tetragonal MgTl2F4 [I4/mmm, #139]; ML-DFT-r2SCAN; optical dielectric constant 3.28
monoclinic Zn3Mn2I8 [P21/m, #11]; ML-DFT-r2SCAN; electronic contribution to the dielectric constant from r2SCAN 4.38
cubic CuLiS [F-43m, #216]; ML-DFT-r2SCAN; electronic contribution to the dielectric constant from r2SCAN 6.54
tetragonal rubidium polyphosphate (RbPO3) [P-421c, #114]; ML-DFT-r2SCAN; electronic contribution to the dielectric constant from r2SCAN 2.24
SnC2NH8I2Br [P1]; ML-DFT-r2SCAN; electronic contribution to the dielectric constant from r2SCAN 4.13
tetragonal NiMg3O4 [P4/mmm, #123]; ML-DFT-HSE06; optical dielectric constant 3.49
PrPoCl [P4/nmm]; ML-r²SCAN and r²SCAN+rVV10; optical dielectric constant 9.2
tetragonal bismuth orthoarsenate (BiAsO4) [I41/a, #88]; ML-DFT-r2SCAN; optical dielectric constant 4.98
monoclinic CsH9C11N10 [Pc, #7]; ML-DFT-HSE06; optical dielectric constant 2.63
orthorhombic CdKAsO4 [Pbam, #55]; ML-DFT-r2SCAN; optical dielectric constant 2.99
Rb3NaNbO3F3 [R3c]; ML-DFT-r2SCAN; electronic contribution to the dielectric constant from r2SCAN 2.53
α-tantalum oxide phosphate; ML-DFT-HSE06; optical dielectric constant 3.49